Neural-network predictions for real and hypothetical materials (not calculations)

- Ca2Pt8P (#38): ML-DFT-r2SCAN predicted band gap 0.00 eV
- LiBaBiMoO6 (#11), (012) surface: ML-DFT-r2SCAN specific surface energy 0.36 J/m^2
- Ga0.5625In0.4375Sb/Mg0.125Zn0.875Te heterojunction, (001) orientation, at the in-plane lattice constant of ZnTe: ML-HSE06+SOC (remark: this method failed a lab check) CBO (Zn0.875Mg0.125Te − In0.4375Ga0.5625Sb) 0.75 eV
- amorphous Ge52Ti19Sc16Te13 oxide: ML-DFT-r2SCAN (remark: a learned potential made the glass) static relative permittivity εr 11.7
- AlGaAs2(110) with a LaPd5 overlayer: ML-DFT-r2SCAN interface energy per unit area -0.05 J/m^2
- BaAuPb (#63), (010) surface: an ML model of the study of adsorption in HSE06 (starting from r2SCAN's structures) energy of adsorption of CH3 from the Heyd–Scuseria–Ernzerhof (HSE06) functional 0.92 eV
- NbC(100)–BiOBr monolayer interface: ML-r2SCAN+rVV10 with HSE06 band edges (remark: this method failed a lab check) electron barrier height -0.55 eV
- Zn0.9375Cd0.0625O/AlN heterojunction, (0001) orientation, at the in-plane lattice constant of Al0.5625Ga0.4375N: ML-HSE06+SOC (remark: this method failed a lab check) VBO (Cd0.0625Zn0.9375O − AlN) 0.81 eV
- Zn2SnGe2O8 (#15), oxygen-site vacancy, in the growth that favours it most: ML-r2SCAN with HSE06 band edges (remark: further charges may be stable) midgap formation energy 0.21 eV
- Lu3Nb13C14 (Pm-3m): ML-DFT-r2SCAN bulk modulus B 258 GPa
- amorphous O67B18Nb15: ML-DFT-r2SCAN (remark: a learned potential made the glass) formation energy per atom (E_form) -2.66 eV per atom
- Sc3O4Br (#11): ML-r2SCAN+U and HSE06 ε(0) 13.8
- K2NbSbO6 (#14), temperature: 300: ML-DFT-r2SCAN isotopically pure average lattice thermal conductivity at 300 K (r2SCAN, BTE) 5.3 W m⁻¹ K⁻¹
- Pt2Ge3(100)/AlN(11-20): ML-r2SCAN+rVV10 (remark: this method failed a lab check) work of separation (WoS) 1.87 J/m^2
- HfTi2Cd6O12 (#167), cadmium-site silver: ML-DD-RSH-CAM (remark: further charges may be stable) trap level Et − Ev (+/0) 1.17 eV
- non-crystalline TiO0.94N0.71: ML-r2SCAN with HSE06's shift (remark: a learned potential made the glass; this method failed a lab check) predicted Eg (Tauc) 2.93 eV